Estimates for ideal, clean interfaces

Compound, Functional, Work of separation W_sep [J/m2]
Nb3B2(111) [P4/mbm]/TiSi2(001) [Cmcm] interface, ML-estimated r2SCAN+rVV10, 4.2
Nd2O2Te(103) [I4/mmm]/LiZnN(110) [F-43m] interface, ML-estimated r2SCAN+rVV10, 1